Estimates, from a fitted model

For each compound: ML-estimated band gap [eV]; ML-estimated hardness [GPa]; ML-estimated thermal conductivity κ [W/(m K)]; ML-estimated modulus of rigidity [GPa]; ML-estimated Debye temperature [K]
Eu(AlTe2)2 = 1.87, 1.70, 1.13, 16.2, 180
Tl3NbS4 = 2.19, 0.91, 0.447, 8.0, 130
Li6.4Bi1.6SiO6 = 2.98, 4.02, 1.76, 37.9, 390
In4GeSe7 = 1.70, 2.05, 0.92, 15.6, 190
CdMn0.2Cr0.8O2 = 1.96, 6.1, 3.38, 51, 370
Be5S4Se = 4.08, 5.8, 33.6, 64, 610
Ag3Au0.6Cu0.4S2 = 1.23, 0.67, 0.265, 13.3, 150
Mg2.01Ga0.99O4 = 5.45, 9.4, 10.5, 83, 650
SrLi1.9Ag0.1GeS4 = 3.47, 3.00, 1.76, 24.1, 320
InGa3As4 = 1.09, 5.7, 10.4, 40.0, 310
FeTi(SeO3)3 = 2.57, 4.10, 1.81, 30.9, 340
Cm Ta2Ir2PbO11 = 1.07, 8.7, 3.25, 69, 340
CoP2S4 = 1.82, 2.12, 3.77, 16.9, 260
YbVS4 = 1.17, 3.09, 1.90, 22.0, 250
B2TeO4.8S0.2 = 4.27, 7.1, 3.20, 31.2, 390
Pr3Fe0.5Sc4.5O12 = 3.17, 9.5, 3.31, 82, 540